Cd<sub>2</sub>SnSiAs<sub>4</sub> (I-4), Yb substitutional on Cd (Yb<sub>Cd</sub>) | ML-r2SCAN+rVV10 with HSE06 band edges (remark: further charges may be stable) | charge-state transition level (0/+) referenced to the VBM 0.29 eV
MgLa/ZnO(000-1) metal-semiconductor junction | ML-r2SCAN | γ<sub>int</sub> -6.97 J/m2